Ti<sub>5</sub>Pb<sub>3</sub> [Pmma], neutral vacant titanium site, at the Ti-rich extreme / ML-DFT-r2SCAN / E<sub>f</sub> 0.7 eV
Y<sub>4</sub>MgS<sub>2</sub> [Cmcm], neutral vacant sulfur site, at the S-rich extreme / ML-DFT-r2SCAN / E<sub>f</sub> 5.0 eV